* Co13Ge3 (Pm-3m), (111) surface: ML-DFT-r2SCAN surface energy 1.98 J/m²
* CaCo6NiO11(110) slab (Cmcm): ML-r2SCAN+U surface energy 1.74 J/m²
* CGe2S6(110) slab (I-42d): ML-r2SCAN+rVV10 surface energy 0.40 J/m²
* GaMgN3Zr(131) slab (C2/m): ML-DFT-r2SCAN surface energy 1.20 J/m²